Surrogate-model predictions for possibly hypothetical materials:

Crystal	Space group	Method	Result
Y4Hf3TaNb2Mo6O24	C2221, #20	ML-r2SCAN	predicted derivative of the smallest direct gap with respect to ln V 0.75 eV
Zr4NbN4	I4/m, #87	ML-r2SCAN	lowest plasmon frequency 16.6 eV
Sr2B7Si	P-4m2, #115	ML-r2SCAN	reflectance at a wavelength of 450 nm 32.4 %
NiMoO4	P2/c	ML-r²SCAN+U+rVV10	predicted min. direct gap 2.51 eV